Crystal	Symmetry	Case	Functional	Remark	Result
amorphous Al44Ti38Mo18 oxide	-	-	ML-r²SCAN+rVV10	a learned potential made the glass	energy of formation -3.04 eV/atom
ZnAs2	C2/c	(11-1) facet	ML-DFT (r2SCAN)	-	valence band maximum below the vacuum level 4.76 eV
LiY2OsO6	P21/c	300 K	ML-DFT (r2SCAN)	-	lattice thermal conductivity without isotope scattering 3.7 W/m·K
YIr2/Ge(100) interface	-	-	ML-r²SCAN with HSE06 band edges	this method failed a lab check	n-type Schottky barrier 0.38 eV
NbPtSi/InP(100) interface	-	-	ML-DFT (r2SCAN)	-	interface energy per unit area 1.03 J m⁻²
Sc5SeS4	R-3m	-	ML-DFT-PBEsol	-	modulus of elasticity in shear 56 GPa
amorphous Si59Sc24Ta17 oxide	-	-	ML-DFT (r2SCAN)	a learned potential made the glass	ΔE_f -3.08 eV/atom
YbCoGe4	Pmma	-	ML-DFT (r2SCAN)	-	estimated energy band gap 0.00 eV
Ti2Co4Ge3	P21/m	-	ML-DFT (r2SCAN)	-	estimated energy band gap 0.00 eV
Ce3N4	C2/m	-	ML-DFT (r2SCAN)	-	estimated energy band gap 1.27 eV
ZnZrNb2O8	P21/c	Nb-site vacancy	ML-hybrid DFT (HSE06)	further charges may be stable	(+/0) defect level above the top of the valence band 1.16 eV
bilayer MgSnF4	-	-	ML-r²SCAN+rVV10	this method failed a lab check	separation energy per unit area 0.350 J m⁻²
Mg3In13	Im-3m	-	ML-DFT (r2SCAN)	-	heat of formation -0.01 eV/atom
bilayer AlGeTe	-	-	ML-r²SCAN+rVV10	this method failed a lab check	separation energy per unit area 0.241 J m⁻²
C15H12F2N4O	P-1	-	ML-r²SCAN+rVV10	-	heat of formation -0.16 eV/atom
film of Li2CN2(101) on TlErS2(0001)	-	-	ML-r²SCAN+rVV10 with HSE06 band edges	4f levels left out	VBM of Li2CN2 relative to TlErS2 -1.39 eV